Properties predicted by machine learning (not first-principles results)

Formula, Functional, Remark, Work of separation [J/m²]
Al₂SiO₅ (101) with a Co (0001) overlayer, ML-r2SCAN+rVV10, this method failed a lab check, 0.93